Estimated by a model fitted to DFT

Compound	Symmetry	Case	Method	Result
wurtzite AlN	-	complex of Ta at an Al site and Y in place of one Al atom	ML-predicted HSE06	E_B (neutral) 0.39 eV
2H-MoS2	-	complex of a N dopant on a S site and a vanadium interstitial defect	ML-predicted HSE06 hybrid DFT	Eb (isolated defects minus complex) for neutral pair from neutral constituents 2.07 eV
Cu2O	Pn-3m	complex of C on the O site and a V_Cu vacancy	ML-HSE06	equilibrium binding energy at the valence band's top 1.83 eV
monoclinic ZrO2	-	Hf_Zr-Fe_i pair	estimated HSE06	pair binding energy at total charge -1 0.09 eV
zinc-blende GaAs	F-43m	C on As's site next to interstitial N	ML-predicted HSE06	binding energy associated with C_As(-1) + N_i(-1) → C_As–N_i(-2) 0.17 eV
β-Ga2O3	-	substitutional magnesium on the gallium sublattice next to a carbon atom at an interstitial site	ML-estimated HSE06	energy lowering upon pairing, Mg_Ga(-1) + C_i(0) → Mg_Ga–C_i(-1) 0.31 eV
zinc-blende ZnS	-	nearest-neighbor pair of substitutional Mn on the Zn sublattice and an As atom occupying a Zn site	ML-HSE06	equilibrium binding energy at the conduction band's bottom -0.12 eV
rutile SnO2	-	nearest-neighbour configuration of a single Zr atom replacing Sn and one Al atom in place of a host Sn atom	ML-estimated HSE06	binding energy (positive if they attract) (Al_Sn(0) + Zr_Sn(0) → Al_Sn–Zr_Sn(0)) 0.21 eV
HfSiO4	I41/amd	1NN complex of a single Ni interstitial with B on the Si sublattice	ML-HSE06	association energy for B_Si(0) + Ni_i(+3) → B_Si–Ni_i(+3) 1.61 eV
α-quartz SiO2	-	P_O-K_i pair	ML-predicted HSE06	binding energy (positive if they attract) (P_O(-1) + K_i(-1) → P_O–K_i(-2)) 0.2 eV
germanium	-	O at an interstitial site in the first coordination shell of an extra O atom between lattice sites	ML-estimated HSE06	binding energy, neutral complex from neutral partners 0.6 eV
diamond cubic Si	-	complex of substitutional F on the Si sublattice and Te in place of one Si atom	ML-estimated HSE06	binding energy (positive if they attract) (F_Si(+1) + Te_Si(+1) → F_Si–Te_Si(+2)) 1.97 eV
4H-SiC	P63mc	Hf on Si's site next to interstitial O	ML-predicted HSE06	binding energy (positive if they attract) (Hf_Si(0) + O_i(+1) → Hf_Si–O_i(+1)) 0.8 eV
HfZrO4	Pc	Co interstitial with F at a site normally held by O as its nearest neighbour, an ordered alloy	ML-HSE06	binding energy when E_F lies at the host's own trapped hole's level -0.91 eV
wurtzite GaN	P63mc	one Ga atom in an interstitial position next to Li substituting for Ga	surrogate HSE06	binding energy (positive if they attract) (Fermi level at the conduction band's bottom) 3.19 eV
monoclinic HfO2	-	F_O-Na_i complex	estimated HSE06	reaction energy gain for F_O(+1) + Na_i(-1) → F_O–Na_i(0) 0.69 eV